crystal  method  remark  electron barrier [eV]
monolayer MoSSe (S side down) on WSi2(110)  ML-r2SCAN+rVV10 with HSE06 band edges  this method failed a lab check  0.44
monolayer ZrS$_2$ supported on TiN(100)  ML-r2SCAN+rVV10 with HSE06 band edges  this method failed a lab check  0.28